Learned estimates of DFT results for possibly hypothetical materials

Ni(InO)2(PO4)2 in P2_1/c, (010) surface plane, from the bulk band edges
functional: ML-HSE
valence band maximum below the vacuum level: 8.64 eV

radium magnesium oxide Ra4Mg2O7 in P2_1/c, (10-1) surface plane, from the bulk band edges
functional: ML-HSE
valence band maximum below the vacuum level: 3.94 eV

LuGdO2(O2) in Cm, (20-1) surface plane, from the bulk band edges
functional: ML-r²SCAN
valence band maximum below the vacuum level: 5.95 eV

CuI in P-3m1, (01-13) surface, from the bulk band edges
functional: ML-r2SCAN+rVV10
valence band maximum below the vacuum level: 5.08 eV

copper zinc fluoride CuZnF4 in C2/c, (001) surface plane, from the bulk band edges
functional: ML-HSE
valence band maximum below the vacuum level: 9.71 eV

CaCrTeO6 in P-31c, (3-1-21) surface plane, from the bulk band edges
functional: ML-HSE
valence band maximum below the vacuum level: 7.57 eV

magnesium cadmium zinc sulfide Mg8Cd3ZnS12 in P1, (21-1) surface plane, from the bulk band edges
functional: ML-HSE
valence band maximum below the vacuum level: 7.04 eV

gold lanthanum osmium oxide AuLa2OsO6 in P2_1/c, (001) surface plane, from the bulk band edges
functional: ML-HSE
valence band maximum below the vacuum level: 4.82 eV

Ge3As2Se6 in R-3m, (01-111) surface plane, from the bulk band edges
functional: ML-r2SCAN+rVV10
valence band maximum below the vacuum level: 4.54 eV

yttrium ruthenium oxide Y5Ru2O12 in Aem2, (120) surface plane, from the bulk band edges
functional: ML-HSE
valence band maximum below the vacuum level: 6.15 eV

calcium chromium fluoride CaCrF5 in P2_1/c, (001) surface plane, from the bulk band edges
functional: ML-r2SCAN+U
valence band maximum below the vacuum level: 7.17 eV

Mg2MoW7Au3O21 in P2_1, (001) surface plane, from the bulk band edges
functional: ML-HSE
valence band maximum below the vacuum level: 5.76 eV

KCe(NH2)4 in C2/c, (11-1) surface plane, from the bulk band edges
functional: ML-r²SCAN
valence band maximum below the vacuum level: 2.75 eV

silver indium scandium oxide Ag2InScO4 in P-3m1, (10-10) surface plane, from the bulk band edges
functional: ML-HSE
valence band maximum below the vacuum level: 6.32 eV

Se2O5 in P2_1, (102) surface plane, from the bulk band edges
functional: ML-HSE
valence band maximum below the vacuum level: 9.12 eV

lead thulium copper selenide PbTmCuSe3 in Pnma, (011) surface plane, from the bulk band edges
functional: ML-r2SCAN+rVV10
remark: 4f levels left out
valence band maximum below the vacuum level: 5.06 eV

bismuth selenide BiSe2 in C2/m, (001) surface plane, from the bulk band edges
functional: ML-HSE
valence band maximum below the vacuum level: 5.14 eV

gadolinium vanadium oxide Gd2V2O7 in C2, (100) surface plane, from the bulk band edges
functional: ML-r²SCAN
valence band maximum below the vacuum level: 3.99 eV

MnSi3P5 in P1, (001) surface plane, from the bulk band edges
functional: ML-HSE
valence band maximum below the vacuum level: 5.61 eV

Ag2PbGeS4 in Pmn21, (010) surface, from the bulk band edges
functional: ML-HSE
valence band maximum below the vacuum level: 6.06 eV

B2O3 in C2/m, (001) surface plane, from the bulk band edges
functional: ML-HSE
valence band maximum below the vacuum level: 9.23 eV

strontium yttrium nickel oxide SrY2NiO5 in Immm, (012) surface plane, from the bulk band edges
functional: ML-r2SCAN+U
valence band maximum below the vacuum level: 4.28 eV

C13H15NO4 in P-1, (10-1) surface, from the bulk band edges
functional: ML-r2SCAN+rVV10
valence band maximum below the vacuum level: 5.33 eV

barium germanide Ba3Ge2 in P4_32_12, (001) surface plane, from the bulk band edges
functional: ML-HSE
valence band maximum below the vacuum level: 2.20 eV